# Properties predicted by machine learning (not simulated directly)

Q: What does ML-r2SCAN meta-GGA give for Au4La3Ba [No. 6]?
A: The total magnetic moment per atom is 0.00 μ_B/atom.

Q: What does ML-r2SCAN meta-GGA give for MgMo2O3 [Pnma]?
A: The total magnetic moment per atom is 0.00 μ_B/atom.

Q: What does ML-HSE06 hybrid DFT give for La6Y3Al2Ga4C9 [P2/m]?
A: The total magnetic moment per atom is 0.00 μ_B/atom.

Task: estimate the ML-r2SCAN+rVV10 result for YN [No. 186].
Answer: total magnetic moment per atom 0.00 μ_B/atom